- Cu3Au (111) on a Li-terminated lithium aluminate (101) (γ-LiAlO2 structure) substrate: ML-r²SCAN+rVV10 (remark: this method failed a lab check) separation work 0.66 J m-2